{"compound": "Mn4Ga2PdRh", "space_group": "P4/mmm", "method": "ML-r²SCAN", "elastic constant (C13) [GPa]": 110}
{"compound": "AgZn2SbS4", "space_group": "I-4, No. 82", "method": "ML-r²SCAN+rVV10", "magnetic moment [μB/atom]": 0.000}
{"compound": "YbCu2", "space_group": "P63/mmc", "method": "ML-r²SCAN", "absorption of a small sphere in water (700 to 1350 nm) [μm²/μm³]": 3.83}
{"compound": "SrCu2GeSe4", "space_group": "I-42m", "method": "ML-r²SCAN", "electron mass (in the ab plane) [m_e]": 0.255}